Machine-learning estimates for materials that may not exist

Crystal, Symmetry, Case, Theory, Result
nickel phosphorus trisulfide (NiPS3), R-3, absolute temperature 300 K, ML-r2SCAN+rVV10, isotopically pure lattice thermal conductivity 9.4 W/(m K)
BaY2Si3O10, P-1, absolute temperature 300 K, ML-r²SCAN, isotopically pure lattice thermal conductivity 2.84 W/(m K)
Cu9V4O18Cl2, P-1, at 300 K, ML-r2SCAN+U, isotopically pure lattice thermal conductivity 1.90 W/(m K)
Sm3O3(VO4), C2/m, temperature: 300, ML-r²SCAN, mean lattice thermal conductivity with one isotope of each element at 300 K by the Boltzmann equation in r2SCAN 2.39 W/(m K)
Fe4O3F5, Pc, at 300 K, ML-r2SCAN+U, isotopically pure lattice thermal conductivity 5.3 W/(m K)
Cs7Y7Hg7Te22MoSe, Cmcm, absolute temperature 300 K, ML-r2SCAN+rVV10, isotopically pure lattice thermal conductivity 0.43 W/(m K)
CsSmCdTe3, Cmcm, absolute temperature 300 K, ML-r2SCAN+rVV10, isotopically pure lattice thermal conductivity 0.96 W/(m K)
InB7As8, F-43m, -, ML-r2SCAN+rVV10, mean lattice thermal conductivity with one isotope of each element at 300 K by the Boltzmann equation in r2SCAN 66 W/(m K)
RaCaCuO3, R3m, absolute temperature 300 K, ML-r²SCAN, isotopically pure lattice thermal conductivity 3.7 W/(m K)
Cd4V2O7(O3), Imm2, -, ML-r²SCAN, mean lattice thermal conductivity with one isotope of each element at 300 K by the Boltzmann equation in r2SCAN 1.16 W/(m K)
CdIn4As4Se, R3m, absolute temperature 300 K, ML-r2SCAN+rVV10, isotopically pure lattice thermal conductivity 10.1 W/(m K)
Al4O4I3Cl, Amm2, -, ML-r2SCAN+rVV10, mean lattice thermal conductivity with one isotope of each element at 300 K by the Boltzmann equation in r2SCAN 6.4 W/(m K)
AlGaS3, Cmc21, -, ML-r2SCAN+rVV10, mean lattice thermal conductivity with one isotope of each element at 300 K by the Boltzmann equation in r2SCAN 9.7 W/(m K)
Al2CdBi2Te3S4, Pm, at 300 K, ML-r²SCAN, isotopically pure lattice thermal conductivity 1.18 W/(m K)
TiInFeO5, P63/mmc, absolute temperature 300 K, ML-r²SCAN, isotopically pure lattice thermal conductivity 10.2 W/(m K)
SrCdSn2O6, Cm, absolute temperature 300 K, ML-r²SCAN, isotopically pure lattice thermal conductivity 4.3 W/(m K)
Rb2Mn3SiP4, C222, -, ML-r²SCAN, mean lattice thermal conductivity with one isotope of each element at 300 K by the Boltzmann equation in r2SCAN 2.85 W/(m K)
C7H9BrCuN, C2/c, absolute temperature 300 K, ML-r²SCAN, isotopically pure lattice thermal conductivity 1.27 W/(m K)
YAlWO6, P-31c, at 300 K, ML-r²SCAN, isotopically pure lattice thermal conductivity 6.3 W/(m K)
CaSc2O4, Pmmn, at 300 K, ML-r2SCAN+U, isotopically pure lattice thermal conductivity 7.2 W/(m K)
RbGaSi7As2, P21/m, temperature: 300, ML-r²SCAN, mean lattice thermal conductivity with one isotope of each element at 300 K by the Boltzmann equation in r2SCAN 7.8 W/(m K)
LaCoN3, C2/m, -, ML-r²SCAN, mean lattice thermal conductivity with one isotope of each element at 300 K by the Boltzmann equation in r2SCAN 2.56 W/(m K)
TiCrFeAl, F-43m, at 300 K, ML-r²SCAN, isotopically pure lattice thermal conductivity 30.0 W/(m K)
BaAs2O6, C2, -, ML-r2SCAN+rVV10, mean lattice thermal conductivity with one isotope of each element at 300 K by the Boltzmann equation in r2SCAN 1.62 W/(m K)